Properties predicted by machine learning for real and hypothetical materials (not first-principles results)

ML-r2SCAN gives Zr$_6$RhSb$_2$ (space group P$\bar{6}$2m, no. 189) a least unscreened plasma energy over polarisations of 1.97 eV.
ML-r2SCAN gives RuRh6Pt (space group P4/mmm) a least unscreened plasma energy over polarisations of 6.99 eV.